Approximate values: calculated results with some random noise added.

For monolayer SnS2 on AuIn2(111), the approximate r2SCAN+rVV10 unrelaxed work of separation is 0.70 J/m².
The approximate HSE06 prediction for the binding energy (positive if they attract) (Cl_O(+1) + Zn_Al(+1) → Cl_O–Zn_Al(+2)) of the Cl_O-Zn_Al complex in α-Al₂O₃ is 0.9 eV.
Within approximate HSE06, the binding energy (positive if they attract) (Fermi level at mid-gap) for the Ca_Al-Mg_Al complex in 2H-AlN comes to about -0.80 eV.
Within the approximate r²SCAN approximation, the lowest energy found relative to the nearest pair (charge -4, 4.92 Å apart) for the C_O-Ca_Hf complex in monoclinic HfO₂ (#14) takes the value about -0.99 eV.
Within approximate r²SCAN, the segregation energy (from the interior of Si) for substitutional B on the Si site at the GaP/Si(001) interface (1.69×10¹⁴ per cm²) comes to -0.23 eV.
